Estimates for ideal, clean interfaces

With ML-predicted r²SCAN+rVV10, we obtain for tetragonal zinc cyanamide (100) on top of cubic germanium telluride (100) an ideal work of separation (W_sep) of 0.4 J m⁻².
Calculations on cubic scandium monosulfide (100) on top of orthorhombic titanium digermanide (001) with ML-predicted r²SCAN+rVV10 yield an ideal work of separation (W_sep) of 1.5 J m⁻².